Li4MgZn2S5 [P-4m2], Yb-on-Li substitution by ML-r2SCAN with HSE06 band edges (remark: further charges may be stable) → donor level (1+/0) above E_v 3.7 eV
trigonal Cs3Bi2Br9, O-on-Br substitution by ML-r2SCAN+rVV10 with HSE06 band edges (remark: further charges may be stable) → donor level (1+/0) above E_v 0.6 eV
LaInO3 [Pnma], Cl-on-O substitution by ML-r2SCAN with HSE06 band edges (remark: further charges may be stable) → donor level (1+/0) above E_v 4.3 eV
AgInS2 [I-42d], Sr on Ag's site by ML-HSE06 (remark: further charges may be stable) → donor level (1+/0) above E_v 1.5 eV